Estimates, from a fitted model

Columns: ML-estimated optical dielectric constant; ML-estimated energy gap [eV]; ML-estimated volume per atom [Å³]; ML-estimated Debye temperature [K]; ML-estimated bulk modulus [GPa]
FeSc2F9 is 2.11 4.8 14.94 448 64
hexagonal Ge2.82Sn0.18N4 (P63/m) is 4.67 3.0 12.44 566 174
Cd0.76Zn0.24O is 5.1 2.5 12.40 354 150
O2Bi0.2Yb0.8 is 4.60 2.9 12.85 361 155
As5Pt2 is 26.1 0.62 18.48 349 173
PO2F is 2.14 8.1 14.11 273 15.2
monoclinic V2Co2S7 (P21/c) is 14.7 0.41 17.00 347 52
platinum monobromide is 8.0 1.2 23.4 128 29.7
monoclinic TlAlS2 (C2/c) is 5.8 2.7 24.7 186 28.2
trigonal Zr2SeN2 (P-3m1) is 8.5 2.5 15.14 456 156
GaSmO3 is 4.16 4.9 11.34 513 185
SeH is 4.71 2.6 18.27 164 9.1
SeF4 is 2.45 5.9 15.68 184 10.8
HoGaO3 is 3.76 5.1 11.61 495 188
Pb1.83Mg0.4Nb1.6O6.39 is 5.7 3.5 13.78 318 91
SrSi2SeO7 is 2.83 5.4 13.65 413 63
Al0.224Sc0.056In0.04Ga0.68N is 4.92 3.7 11.60 626 185
SrPb3I14 is 5.9 1.9 44.2 102 12.1
Sc2Se2.97Te0.03 is 8.4 1.3 23.9 295 57
Al0.64In0.039Tl0.091Ga0.23N is 4.76 3.7 11.45 666 185
Ag2Rb2B2O5 is 2.86 3.1 16.35 224 39.0
Ti2Ba3O7 is 4.36 3.6 14.96 374 104
Ge0.59Sn0.41Te is 24.1 0.47 29.3 178 33.3
Fe0.77Ni0.23Se is 13.5 0.71 18.02 221 51